tetragonal RbAgO(110) on hexagonal ZnO(10$\bar{1}$0) by ML-r²SCAN+rVV10 with HSE06 band edges => conduction band discontinuity ΔE$_c$ (positive if higher in RbAgO) 0.6 eV
tetragonal Ga$_2$Pd$_3$Mg in #123 by ML-r2SCAN => C$_{11}$ 165 GPa